Properties predicted by machine learning for possibly hypothetical materials (not first-principles results)

When NaTaWN4 (I-4, No. 82) is calculated with ML-DFT-r2SCAN, the high-frequency dielectric constant is 5.58.
We ran ML-DFT-r2SCAN on OSr2Te4 (I-42d) and found that its ion-clamped dielectric constant (r²SCAN) is 10.8.
We ran ML-DFT-HSE06 on Te2Sb (C2, No. 5) and found that its high-frequency dielectric constant is 21.4.
When C4H9NO2S (P-1, No. 2) is calculated with ML-DFT-HSE06, the high-frequency dielectric constant is 2.59.
When Cs4AuCl3 (P4/mmm, No. 123) is calculated with ML-r2SCAN and r2SCAN+rVV10, the high-frequency dielectric constant is 2.90.
When Bi2CoWO6 (P21/c) is calculated with ML-r2SCAN+U and PBEsol+U, the high-frequency dielectric constant is 8.9.
We ran ML-r2SCAN and r2SCAN+rVV10 on Rb3AcSc2Te6 (C2/m) and found that its high-frequency dielectric constant is 6.19.
When RaSeO3 (P21/m, No. 11) is calculated with ML-DFT-HSE06, the high-frequency dielectric constant is 3.13.
When KMgPO4 (P21) is calculated with ML-DFT-r2SCAN, the ion-clamped dielectric constant (r²SCAN) is 2.26.
When Ba2NiMnClF7 (P21/m, No. 11) is calculated with ML-DFT-HSE06, the high-frequency dielectric constant is 2.54.
We ran ML-DFT-r2SCAN on Mg3Sb4Si(BF4)4F18 (R3, No. 146) and found that its high-frequency dielectric constant is 2.17.
We ran ML-r2SCAN+U and HSE06 on La2Mn3Nb6VSbO18 (C2/c) and found that its high-frequency dielectric constant is 6.50.
When Ba3SnO5 (C2, No. 5) is calculated with ML-DFT-r2SCAN, the ion-clamped dielectric constant (r²SCAN) is 3.87.
When CuCoPtS4 (Imma) is calculated with ML-DFT-r2SCAN, the high-frequency dielectric constant is 15.6.
We ran ML-r2SCAN and r2SCAN+rVV10 on Ba3SiO (Pnma) and found that its high-frequency dielectric constant is 13.6.
When Cs2TiS3 (Cmcm, No. 63) is calculated with ML-r2SCANh, the high-frequency dielectric constant is 4.33.
When Be26Si3P16 (C222, No. 21) is calculated with ML-DFT-r2SCAN, the ion-clamped dielectric constant (r²SCAN) is 10.9.
When K2CaTaO3F3 (R3m, No. 160) is calculated with ML-DFT-r2SCAN, the ion-clamped dielectric constant (r²SCAN) is 2.70.
When RaZrGeO5 (C2/c) is calculated with ML-DFT-r2SCAN, the high-frequency dielectric constant is 3.76.
We ran ML-r2SCAN+rVV10 and HSE06 on Cs2AlH5C4OF9 (P-421m, No. 113) and found that its high-frequency dielectric constant is 2.03.
We ran ML-DFT-r2SCAN on C5H7NO5S (P21/c, No. 14) and found that its high-frequency dielectric constant is 2.66.
We ran ML-DFT-r2SCAN on Ho6Er2ReB2O18 (P-3, No. 147) and found that its high-frequency dielectric constant is 4.33.
We ran ML-r2SCAN and r2SCAN+rVV10 on Li3YGa2O6 (P-31m, No. 162) and found that its high-frequency dielectric constant is 3.54.
When HAgTiO3 (R3c, No. 161) is calculated with ML-DFT-HSE06, the high-frequency dielectric constant is 4.88.
We ran ML-DFT-HSE06 on Sr6MgNb2O12 (C2/m, No. 12) and found that its high-frequency dielectric constant is 3.77.
When Mg2GeO4 (P4122, No. 91) is calculated with ML-r2SCAN and PBEsol+U, the high-frequency dielectric constant is 3.27.
We ran ML-DFT-r2SCAN on CdSiN2 (Pmc21, No. 26) and found that its ion-clamped dielectric constant (r²SCAN) is 5.42.
When SrCaMgP2 (Cmc21, No. 36) is calculated with ML-DFT-HSE06, the high-frequency dielectric constant is 6.95.
When Tl4TiO4 (Pnma) is calculated with ML-DFT-r2SCAN, the ion-clamped dielectric constant (r²SCAN) is 5.95.
We ran ML-r2SCAN and r2SCAN+rVV10 on Mg6Ga6FeSe12S4 (P-1, No. 2) and found that its high-frequency dielectric constant is 5.49.
We ran ML-DFT-HSE06 on SrMo3O6(PO4)2 (P21/m) and found that its high-frequency dielectric constant is 3.54.
When NaMgAs (P4/nmm, No. 129) is calculated with ML-HSEsol, the high-frequency dielectric constant is 6.86.